{"formula": "rosiaite-type manganese(II) antimonate", "xc": "ML-r2SCAN+U", "effective mass of a hole (m*_h) [mₑ]": 8.2}
{"formula": "ditantalum pentoxide (Ta₂O₅)", "sg": "C2, #5", "xc": "ML-r2SCAN", "effective mass of a hole (m*_h) [mₑ]": 2.34}
{"formula": "NiHfF₆", "sg": "P3̄1c, #163", "xc": "ML-r2SCAN+U+rVV10", "effective mass of a hole (m*_h) [mₑ]": 28.5}
{"formula": "K₈As₂Te", "sg": "Immm, #71", "xc": "ML-r2SCAN+rVV10", "effective mass of a hole (m*_h) [mₑ]": 3.9}
{"formula": "Sr₂La₂GePb₂O₁₁", "sg": "P2₁/m, #11", "xc": "ML-r2SCAN", "effective mass of a hole (m*_h) [mₑ]": 2.45}
{"formula": "CsCe2CuS4", "sg": "Cmcm", "xc": "ML-r2SCAN+rVV10", "effective mass of a hole (m*_h) [mₑ]": 20.4}
{"formula": "ZnCoSi₆P₅", "sg": "P1, #1", "xc": "ML-r2SCAN+rVV10", "effective mass of a hole (m*_h) [mₑ]": 0.59}
{"formula": "C₂₂H₂₄Br₂O₈", "sg": "P1̄, #2", "xc": "ML-r2SCAN+rVV10", "effective mass of a hole (m*_h) [mₑ]": 8.0}